Estimates, from a fitted model

Columns: ML-estimated enthalpy of formation ΔH_f [eV/atom]; ML-estimated mean atomic volume [Å³/atom]
Rh2Se3: -0.46, 17.83
BaWO3 (P21/m, #11): -2.64, 13.67
Mg2Sn3: -0.17, 25.1
Ce2KBr7: -2.24, 32.7
Cu3AuSe2 (I4132, #214): -0.17, 17.54
LuSc15O24: -3.96, 12.00
Tb6OsS11: -2.00, 20.6
Si4Rh13: -0.54, 13.30
antimony pentabromide: -0.47, 36.6
GeCl3: -1.03, 29.2
Cs13Pt5Br23: -1.49, 40.4
dizirconium carbide: -0.82, 16.96
SmCr2O6: -2.52, 12.41
sodium trithiocarbonate: -0.72, 21.5
Ge4Se17: -0.16, 27.8
Cs4DyMnCl11: -2.06, 31.4
KBrO2F2: -1.14, 17.35
ZrF2: -3.28, 13.06
AuSi: -0.05, 17.62
promethium(III) sulfide (Im-3m, #229): -2.35, 22.7
KFe(WO4)2: -2.12, 16.25
NbAg5Pd9: -0.12, 15.34
Ca3Mo2S7: -1.51, 21.1
K3MoN3: -0.48, 20.0
NaPO2: -2.23, 13.83
Os3W2S10: -0.54, 18.33
Cs2TaPdCl9: -1.65, 29.8
LiCAsO: -0.73, 16.60
Gd3Ga4.92Fe0.08O12: -2.88, 11.83
ErGaO3: -3.14, 11.82
strontium hexafluorosilicate: -3.81, 12.12
Co2CuGa: -0.15, 11.85